Learned estimates of DFT results for real and hypothetical materials:

Formula & Space group & Case & Method & Remark & Result \\
\hline
MgTe & F-43m & In dopant on a Mg site, in the growth that favours it most & ML-r2SCAN with HSE06 band edges & further charges may be stable & defect formation energy at mid-gap 0.33 eV \\
SiO2 & C2/c & Mg interstitial defect & an ML model of the study of a defect (r2SCAN, against HSE06's band edges) & further charges may be stable & defect formation energy at mid-gap under the most favorable growth conditions 1.85 eV \\
YBiGeO5 & Pbca & N dopant on an O site, in the growth that favours it most & ML-r2SCAN with HSE06 band edges & further charges may be stable & defect formation energy at mid-gap 2.77 eV \\
CdInS2Cl & P-4 & Li dopant on a Cd site & an ML model of the study of a defect (r2SCAN, against HSE06's band edges, with one trapped carrier's self-interaction removed) & further charges may be stable & defect formation energy at mid-gap under the most favorable growth conditions 0.81 eV \\
Lu2Zn3Cd6Se9S3 & Cmc21 & N dopant on a S site, in the growth that favours it most & ML-r2SCAN with HSE06 band edges & further charges may be stable & defect formation energy at mid-gap 2.09 eV \\
BN & F-43m & C on N's site, in the growth that favours it most & ML-r2SCAN with HSE06 band edges & further charges may be stable & defect formation energy at mid-gap 0.67 eV \\
MgAlAsTe & Pca21 & N dopant on an As site & an ML model of the study of a defect (r2SCAN, against HSE06's band edges) & further charges may be stable & defect formation energy at mid-gap under the most favorable growth conditions 1.77 eV \\
ordered Sc0.125Ga0.875N & Cm & H interstitial defect & an ML model of the study of a defect (r2SCAN, against HSE06's band edges, with one trapped carrier's self-interaction removed) & further charges may be stable & defect formation energy at mid-gap under the most favorable growth conditions 1.11 eV \\
Pb2As2O7 & C2/m & O vacancy, in the growth that favours it most & ML-r2SCAN with HSE06 band edges & further charges may be stable & defect formation energy at mid-gap 0.43 eV \\
C8H10N8O4Zn2 & C2/c & Co interstitial defect & an ML model of the study of a defect (r2SCAN, against HSE06's band edges) & further charges may be stable & defect formation energy at mid-gap under the most favorable growth conditions 2.89 eV \\
Ba3Si2P4 & P21/c & Si vacancy, in the growth that favours it most & ML-r2SCAN+rVV10 with HSE06 band edges & further charges may be stable & defect formation energy at mid-gap 1.49 eV \\
W2O3(PO4)2 & Pnma & Nb dopant on a W site, in the growth that favours it most & ML-r2SCAN with HSE06 band edges & further charges may be stable & defect formation energy at mid-gap 1.90 eV \\